Calculated results with some random noise added

{"compound": "baddeleyite-type HfO2", "system": "In on Hf's site next to interstitial Cu", "method": "approximate HSE06", "binding energy associated with In_Hf(-1) + Cu_i(+3) → In_Hf–Cu_i(+2) [eV]": 0.83}